Estimated by a model fitted to DFT

| formula | symmetry | case | functional | remark | result |
|---|---|---|---|---|---|
| ordered ferroelectric Hf0.5Zr0.5O2 | Pc, #7 | Ta_i migration, q = +5 | estimated r2SCAN meta-GGA | - | migration barrier 2.42 eV |
| TiO2 | I41/amd | Ta migration by the interstitial mechanism, anatase, charge +3 | ML-predicted r2SCAN meta-GGA | - | migration barrier 1.66 eV |
| monoclinic Ga2O3 | - | boron–cobalt defect pair (B_Ga–Co_i) | ML-HSE06 hybrid DFT | - | pair binding energy for Fermi level at the host's own trapped hole's level (isolated defects minus complex) 0.4 eV |
| wurtzite AlN | P63mc | Be on Al's site next to Fe on Al's site | ML-predicted HSE06 hybrid DFT | shallow levels aren't counted | ε(0/+) − Ev 0.27 eV |
| monoclinic ZrO2 | - | carbon–beryllium defect pair (C_O–Be_i) | ML-predicted HSE06 hybrid DFT | shallow levels aren't counted | ε(2−/0) − Ev 5.07 eV |
| 2H-WSe2 | P63/mmc | Cl on Se's site next to Hf on W's site | estimated HSE06 hybrid DFT | - | pair binding energy for Cl_Se⁺ + Hf_W²⁻ -> (Cl_Se–Hf_W)⁻ (isolated defects minus complex) 1.39 eV |
| GaP | - | tantalum–tungsten defect pair (Ta_Ga–W_Ga) | ML-estimated HSE06 hybrid DFT | - | pair binding energy for Ta_Ga⁰ + W_Ga⁺ -> (Ta_Ga–W_Ga)⁺ (isolated defects minus complex) 0.38 eV |
| monoclinic HfO2 | P21/c | interstitial F next to interstitial K | ML-estimated HSE06 hybrid DFT | shallow levels aren't counted | ε(0/+) − Ev 1.03 eV |
| alpha-quartz SiO2 | P3221 | Ag on Si's site next to a vacancy of O | ML-predicted HSE06 hybrid DFT | - | pair binding energy for Ag_Si⁻ + V_O²⁺ -> (Ag_Si–V_O)⁺ (isolated defects minus complex) 5.13 eV |
| cubic BN | F-43m, #216 | lutetium–titanium defect pair (Lu_B–Ti_B) | surrogate HSE06 hybrid DFT | - | pair binding energy for Lu_B⁰ + Ti_B⁰ -> (Lu_B–Ti_B)⁰ (isolated defects minus complex) 0.47 eV |
| C | Fd-3m | Sn on C's site next to interstitial Fe | ML-estimated HSE06 hybrid DFT | - | pair binding energy for Sn_C⁰ + Fe_i⁺ -> (Sn_C–Fe_i)⁺ (isolated defects minus complex) 0.28 eV |
| zinc-blende SiGe | F-43m | B on Si's site next to Mg on Ge's site, an ordered alloy | ML-HSE06 hybrid DFT | shallow levels aren't counted | Ec − ε(3−/−) 0.31 eV |